Estimated by a model fitted to DFT

## tetragonal CoGa3(100)/rhombohedral Ti8C5(01-12) interface
ML-estimated r2SCAN+rVV10 results
separation work: 3.16 J/m2